Estimated by a model fitted to DFT

With estimated hybrid DFT (HSE06), we obtain for Br on As's site next to Si on B's site in zinc-blende BAs an E_bind for (Br_{As}-Si_{B})⁻ formed from Br_{As}⁰ + Si_{B}⁺ + 2 e⁻ (isolated defects minus complex) of 0.61 eV. With ML-predicted hybrid DFT (HSE06), we obtain for the Mg_{Si}-Pd_{Si} associate in c-Si an E_bind for (Mg_{Si}-Pd_{Si})⁻ formed from Mg_{Si}⁻ + Pd_{Si}⁰ (isolated defects minus complex) of 1.65 eV. Calculations on Be on Hf's site next to Ti on Hf's site in monoclinic HfO2 (space group P21/c) with estimated hybrid DFT (HSE06) yield an E_bind for (Be_{Hf}-Ti_{Hf})⁴⁻ formed from Be_{Hf}²⁻ + Ti_{Hf}²⁻ (isolated defects minus complex) of -0.53 eV. Calculations on B migration by the interstitial mechanism in Sc2O3 (space group Ia-3) (bixbyite, charge +1) with ML-DFT (r2SCAN) yield a migration barrier of 1.6 eV. With surrogate hybrid DFT (HSE06), we obtain for the Mg_{In}-Na_{In} associate in InGaZnO₄ (space group P2/m) (an ordered alloy) an E_bind for (Mg_{In}-Na_{In})⁺ formed from Mg_{In}⁰ + Na_{In}⁺ (isolated defects minus complex) of 0.75 eV. With ML-hybrid DFT (HSE06), we obtain for the B_{Ti}-Beᵢ associate in rutile (TiO₂) (remark: shallow levels aren't counted) a trap level E_t − E_v (+/0) of 3 eV. With surrogate hybrid DFT (HSE06), we obtain for Ag on Zr's site next to Nb on Si's site in ZrSiO4 (space group I41/amd) an E_bind for (Ag_{Zr}-Nb_{Si})⁺ formed from Ag_{Zr}⁰ + Nb_{Si}⁺ (isolated defects minus complex) of 0.38 eV. Calculations on Moᵢ diffusion in θ-Al₂O₃ (3+ charge state) with surrogate DFT (r2SCAN) yield a migration barrier of 1.48 eV. Calculations on a defect pair of Cl on the C site and vanadium on the Si site in 3C-SiC with ML-estimated hybrid DFT (HSE06) yield an E_bind for Fermi level in the middle of the gap (isolated defects minus complex) of 1.77 eV. With estimated hybrid DFT (HSE06), we obtain for the Ca_{Zr}-Clᵢ associate in monoclinic ZrO₂ (space group P2₁/c) (remark: shallow levels aren't counted) a trap level E_t − E_v (+/−) of 1.25 eV. With ML-hybrid DFT (HSE06), we obtain for the Al_{Ga}-La_{Ga} associate in zinc-blende GaAs an E_bind for neutral defects (isolated defects minus complex) of 0.05 eV. With ML-estimated hybrid DFT (HSE06), we obtain for the Cuᵢ-Naᵢ associate in cubic diamond (C) (remark: shallow levels aren't counted) a trap level E_t − E_v (2+/+) of 1.96 eV.